Learned estimates of DFT results (not calculations).

With ML-r²SCAN+rVV10 shifted to the HSE06 gap, we obtain for C13H13ClO3S (P-1, No. 2) an optical anisotropy Δn in the long-wavelength limit of 0.27.